Learned estimates of DFT results for materials that may not exist.

formula; symmetry; system; functional; remark; defect formation energy with E_F halfway between the VBM and CBM [eV]
CsRbIn2Cl8; I-4, No. 82; vacancy on the In sublattice (V_In), defect formation energy minimized over growth conditions; ML-r2SCAN+rVV10 with HSE06 band edges; further charges may be stable; 2.8